Source of all values: a machine-learned model estimating the named method's output, not calculations or measurements. Some random noise has been added.

At the ML-estimated HSE06 level, the defect-pair binding energy (all species neutral, positive for attraction) for Se substituting for O immediately neighbouring substitutional Si on the Ti site in TiO2 (I41/amd) is 1.0 eV.
Here the binding energy (separated minus paired, all defects neutral) for the Cl_N substitutional defect directly beside a single vanadium interstitial in wurtzite GaN is given by ML-estimated HSE06 as 0.0 eV.
According to ML-estimated HSE06, the pair binding strength (energy by which the neutral pair lies below its separate neutral constituents) for Sb substituting for O and a single S interstitial in adjacent positions in the bixbyite In2O3 lattice equals 1.4 eV.
If you need the binding energy (drop in energy from two distant neutral defects to one neutral pair) for a defect pair in SnO2 (P42/mnm) with a single N interstitial next to the Sc interstitial, ML-estimated HSE06 gives 3.9 eV.
We consider the first-neighbour pair formed by the Si-on-Te substitution and Pt substituting for Zn in ZnTe (F-43m), for which the ML-estimated HSE06 complex binding energy (sum of the two neutral formation energies minus that of the neutral pair) is 2.54 eV.
With exchange and correlation described by ML-estimated HSE06, the binding energy (energy released when two neutral defects form a neutral pair) for C on the S sublattice and one Br atom in place of a host S atom on neighbouring sites in monolayer WS2 is 2.8 eV.
Question: For the 1NN complex of In substituting for La with one Zr atom in an interstitial position in LaAlO3 (R-3c), what is the association energy (energy released on pairing, with all species neutral) in ML-estimated HSE06? Answer: 5.0 eV.
Within the ML-estimated HSE06 approximation, the binding energy (cost of moving the two defects far apart, all species neutral) for one Cd atom in place of a host Al atom immediately neighbouring the H interstitial in AlN (P63mc) takes the value 4.7 eV.
The ML-estimated HSE06 functional places the binding energy for the H_Se substitutional defect with substitutional Re on the W site as its nearest neighbour in bulk 2H-WSe2 (remark: all defects neutral) at 0.8 eV.
For an interstitial Ru atom as a nearest neighbour of one H atom in place of a host O atom in Cu2O (remark: all defects neutral), the defect-defect binding energy expected from ML-estimated HSE06 is 2.6 eV.
Within the ML-estimated HSE06 approximation, the neutral-pair binding energy for Sb at a site normally held by O and Se occupying one O site side by side in In2O3 takes the value 0.43 eV.
